BaYAgS3 (#63) by ML-r2SCAN meta-GGA → sound velocity vT (shear mode) 2.43 km/s
Zr2TaSn (P63/mmc) by ML-r2SCAN meta-GGA → sound velocity vT (shear mode) 2.28 km/s
Ti5Ta3O (I4/mmm) by ML-r2SCAN meta-GGA → sound velocity vT (shear mode) 2.28 km/s
Ti3Zn2Sn4 (#12) by ML-r2SCAN meta-GGA → sound velocity vT (shear mode) 2.60 km/s
Sc5MnZn6 (#71) by ML-r2SCAN meta-GGA → sound velocity vT (shear mode) 3.03 km/s
V2Rh3Ni3 (#38) by ML-r2SCAN meta-GGA → sound velocity vT (shear mode) 3.38 km/s
Mg5Zr5Al2In3 (P-62m) by ML-r2SCAN meta-GGA → sound velocity vT (shear mode) 3.12 km/s
LaTe3 (Cmcm) by ML-r2SCAN+rVV10 → sound velocity vT (shear mode) 1.86 km/s
Ti2NiPd2CuSn2 (#115) by ML-r2SCAN meta-GGA → sound velocity vT (shear mode) 1.90 km/s
Y3Se4 (#12) by ML-r2SCAN+rVV10 → sound velocity vT (shear mode) 2.59 km/s
double perovskite Ba2InSbO6 by ML-r2SCAN meta-GGA → sound velocity vT (shear mode) 3.55 km/s
SrFeSn2 (#63) by ML-r2SCAN meta-GGA → sound velocity vT (shear mode) 2.16 km/s
GaAlTeSe (#24) by ML-r2SCAN meta-GGA → sound velocity vT (shear mode) 2.18 km/s
Zr4Al3Ag (#63) by ML-r2SCAN meta-GGA → sound velocity vT (shear mode) 3.04 km/s
Cs3Al3B2Te9S3 (#14) by ML-r2SCAN meta-GGA → sound velocity vT (shear mode) 1.36 km/s
Ca8Co7Si31Pd4 (#34) by ML-r2SCAN meta-GGA → sound velocity vT (shear mode) 4.02 km/s